Estimates only: a machine-learned model predicted what each named method would give, and no value below is a calculation or measurement. Some random noise has been added.

What does surrogate hybrid DFT (HSE06) give for the complex binding energy (neutral defects, positive means attraction) of Ta on Si's site next to interstitial Ta in diamond cubic Si (Fd-3m)? 1.7 eV.
If you need the pair binding energy for neutral pair from neutral constituents (positive if bound) for the As–H complex (As_Ge–H_i) in diamond-cubic germanium (Fd-3m), surrogate hybrid DFT (HSE06) gives about 0.63 eV.
In surrogate hybrid DFT (HSE06), the interstitial detachment energy (cost of moving the added interstitial far from the cluster, all species neutral) associated with the defect in diamond-cubic Ge made by adding one Pt atom in an interstitial position to the vacancy-dopant cluster Al4V is 3.87 eV.
Modelling the manganese-magnesium pair (Mn_i–Mg_Si) in zinc-blende SiGe (ordered mixed crystal) with surrogate hybrid DFT (HSE06), one finds that the binding energy (positive if they attract) (between neutral defects) is 1.9 eV.
Within the surrogate hybrid DFT (HSE06) approximation, the binding energy of the complex (neutral defects, isolated defects minus complex) for the Zn_i-Fe_Si complex in zinc-blende SiGe (F-43m, #216, alloy in an ordered configuration) takes the value 2.0 eV.
Within surrogate hybrid DFT (HSE06), the total association energy (energy released when the vacancy and all dopants come together, all species neutral) for a monovacancy with one Se and two Zn substituted in its first shell in elemental silicon comes to 6.0 eV.
Density functional theory with surrogate hybrid DFT (HSE06) puts the E_bind for neutral pair from neutral constituents (> 0 is attractive) for the B_Ge–B_Si pair in zinc-blende SiGe (chemically ordered alloy) at -0.3 eV.
Turning to substitutional lanthanum on the germanium site paired with substitutional vanadium on the germanium site in zinc-blende SiGe (alloy in an ordered configuration), the surrogate hybrid DFT (HSE06) binding energy (positive if they attract) (between neutral defects) amounts to about 2.2 eV.
With exchange and correlation described by surrogate hybrid DFT (HSE06), the binding energy E$_b$ (> 0 is attractive) for neutral pair from neutral constituents for the Sb$_{Ge}$–Pd$_{Ge}$ complex in diamond-cubic Ge is 1.50 eV.
For Pt on Ge's site next to interstitial W in zinc-blende SiGe (F-43m, an ordered alloy), we find the surrogate hybrid DFT (HSE06) binding energy E_b for neutral pair from neutral constituents (energy released on pairing) to be 1.89 eV.
At the surrogate hybrid DFT (HSE06) level, the complex binding energy for neutral defects (> 0 is attractive) for a complex of a substitutional Fe impurity and a Pd interstitial (Fe_Ge–Pd_i) in diamond-cubic Ge is about 1.4 eV.
In surrogate hybrid DFT (HSE06), the sequential binding energy (energy with which the preformed neutral cluster holds one further neutral interstitial) associated with α-germanium containing an interstitial S atom attached to the B4V complex is about 4.4 eV.
The table lists the surrogate hybrid DFT (HSE06) binding energy (positive if they attract) (between neutral defects) for a nearest-neighbor Nb_i–Cr_Ge pair in diamond-cubic germanium as 2.6 eV.
The pairing energy for neutral pair from neutral constituents (energy cost of separating the pair) that surrogate hybrid DFT (HSE06) assigns to the Cu–Br complex (Cu_i–Br_Si) in zinc-blende Si0.5Ge0.5 (F-43m, No. 216, chemically ordered alloy) is 1.2 eV.
Density functional theory with surrogate hybrid DFT (HSE06) puts the binding energy of the complex (positive = bound) for neutral defects for Cl on Si's site next to vanadium on Si's site in diamond cubic Si (Fd-3m) at 1.9 eV.
Question: For the Bi2BV cluster in diamond-cubic Ge, what is the total association energy (energy released when the vacancy and all dopants come together, all species neutral) in surrogate hybrid DFT (HSE06)? Answer: about 3.0 eV.
